Estimates from a network trained on simulations for possibly hypothetical materials (not calculations):

| compound | symmetry | system | method | remark | result |
|---|---|---|---|---|---|
| ordered In0.5Al0.5P | I-42d | phosphorus antisite on the indium site, at the allowed chemical potentials that minimize its formation energy | ML-r2SCAN with HSE06 band edges | further charges may be stable | energy of defect formation with the Fermi level at the gap centre 1.95 eV |
| M′-type samarium tantalate | - | tantalum monovacancy, at the allowed chemical potentials that minimize its formation energy | ML-r2SCAN with HSE06 band edges | further charges may be stable | energy of defect formation with the Fermi level at the gap centre 4.58 eV |
| Cd2(OH)3Cl | Pnma | Cd on Cl's site, in the growth that favours it most | ML-r2SCAN with HSE06 band edges | further charges may be stable | energy of defect formation with the Fermi level at the gap centre 0.66 eV |
| GeSe2 (germanium diselenide) | I-42d | hydrogen interstitial | an ML model of the study of a defect (r2SCAN+rVV10, against HSE06's band edges) | further charges may be stable | formation energy of the defect with the Fermi level at mid-gap, under growth conditions that favour it 1.48 eV |
| PbGa2S4 | P21/c | lead monovacancy, at the allowed chemical potentials that minimize its formation energy | ML-r2SCAN with HSE06 band edges | further charges may be stable | energy of defect formation with the Fermi level at the gap centre 0.28 eV |
| Cs2Ni2PaS4 | C2/m | S vacancy, in the growth that favours it most | ML-r2SCAN with HSE06 band edges | further charges may be stable | energy of defect formation with the Fermi level at the gap centre 1.75 eV |
| BeZnTe2 | P3m1 | phosphorus on the tellurium site, at the allowed chemical potentials that minimize its formation energy | ML-r2SCAN+rVV10 with HSE06 band edges | further charges may be stable | energy of defect formation with the Fermi level at the gap centre -0.17 eV |
| MgIn2SnAs4 | I-42m | boron on the arsenic site, at the allowed chemical potentials that minimize its formation energy | ML-r2SCAN+rVV10 with HSE06 band edges | further charges may be stable | energy of defect formation with the Fermi level at the gap centre 3.44 eV |